Predictions of a model fitted to DFT:

Task: estimate the ML-HSE06 + spin-orbit coupling result for Zn0.5Cd0.5Se/In0.6875Ga0.3125P on InP(001) (remark: this method failed a lab check).
Answer: electron barrier from the first layer into the second 0.1 eV

Task: estimate the ML-HSE06 + spin-orbit coupling result for the In0.75Ga0.25As0.5625Sb0.4375/In0.5625Al0.4375As0.625P0.375 heterojunction on a (001) MgS0.0625Se0.9375 substrate (remark: this method failed a lab check).
Answer: electron barrier from the first layer into the second 0.5 eV

Q: What does ML-HSE06 + spin-orbit coupling give for the HgZnTe (Hg content 6.25%)/Hg0.3125Zn0.6875Se0.375Te0.625 heterojunction on a (001) ZnTe substrate (remark: this method failed a lab check)?
A: The electron barrier from the first layer into the second is -0.9 eV.

Task: estimate the ML-HSE06 + spin-orbit coupling result for InAs/In0.125Al0.3125Ga0.5625Sb on AlAs0.375Sb0.625(001) (remark: this method failed a lab check).
Answer: electron barrier from the first layer into the second 1.2 eV

Task: estimate the ML-HSE06 + spin-orbit coupling result for the In0.75Ga0.25As0.8125Sb0.1875/AlGaSb (Al content 18.75%) heterojunction on a (001) AlAs0.25Sb0.75 substrate (remark: this method failed a lab check).
Answer: electron barrier from the first layer into the second 1.0 eV

Task: estimate the ML-HSE06 + spin-orbit coupling result for the In0.1875Ga0.8125As0.25Sb0.75/In0.375Al0.625As0.8125Sb0.1875 heterojunction on a (001) InAs substrate (remark: this method failed a lab check).
Answer: electron barrier from the first layer into the second 0.2 eV

Q: What does ML-HSE06 + spin-orbit coupling give for Al0.875Ga0.125P/GaP on Al0.3125Ga0.6875P(001) (remark: this method failed a lab check)?
A: The electron barrier from the first layer into the second is 0.5 eV.

Q: What does ML-HSE06 + spin-orbit coupling give for the InAs/Al0.375Ga0.625As0.0625Sb0.9375 heterojunction on a (001) GaP0.1875Sb0.8125 substrate (remark: this method failed a lab check)?
A: The electron barrier from the first layer into the second is 1.2 eV.

Task: estimate the ML-HSE06 + spin-orbit coupling result for the InGaAs (In content 12.5%)/In0.125Ga0.875P0.875Sb0.125 heterojunction on a (001) GaP0.625Sb0.375 substrate (remark: this method failed a lab check).
Answer: electron barrier from the first layer into the second 0.4 eV

Task: estimate the ML-HSE06 + spin-orbit coupling result for the Ge/InGaAs (In content 18.75%) heterojunction on a (110) InAs substrate (remark: this method failed a lab check).
Answer: electron barrier from the first layer into the second 0.1 eV

Task: estimate the ML-HSE06 + spin-orbit coupling result for the InAlP (In content 75%)/Ge heterojunction on a (001) InP substrate (remark: this method failed a lab check).
Answer: electron barrier from the first layer into the second -0.5 eV

Q: What does ML-HSE06 + spin-orbit coupling give for the In0.125Al0.375Ga0.5As/InGaAs (In content 56.25%) heterojunction on a (001) In0.375Al0.625As substrate (remark: this method failed a lab check)?
A: The electron barrier from the first layer into the second is -0.6 eV.

Task: estimate the ML-HSE06 + spin-orbit coupling result for ZnO/In0.3125Al0.25Ga0.4375N on GaN(10−10) (remark: this method failed a lab check).
Answer: electron barrier from the first layer into the second -0.1 eV

Task: estimate the ML-HSE06 + spin-orbit coupling result for the InGaSb (In content 43.75%)/Al0.125Ga0.875As0.1875Sb0.8125 heterojunction on a (001) In0.625Al0.375As substrate (remark: this method failed a lab check).
Answer: electron barrier from the first layer into the second 0.1 eV

Q: What does ML-HSE06 + spin-orbit coupling give for the InP/Zn0.6875Cd0.3125S0.25Te0.75 heterojunction on a (001) GaSb substrate (remark: this method failed a lab check)?
A: The electron barrier from the first layer into the second is 0.5 eV.

Task: estimate the ML-HSE06 + spin-orbit coupling result for the InGaP (In content 50%)/GaP heterojunction on a (001) GaAs substrate (remark: this method failed a lab check).
Answer: electron barrier from the first layer into the second -0.2 eV